| formula | symmetry | case | method | remark | result |
|---|---|---|---|---|---|
| SrO2·8H2O | P2/c | (100) surface | ML-r2SCAN | - | surface energy 0.27 J/m2 |
| V2Ga5 on top of Si (111) | - | - | ML-r²SCAN with HSE06 band edges | this method failed a lab check | electron barrier 0.57 eV |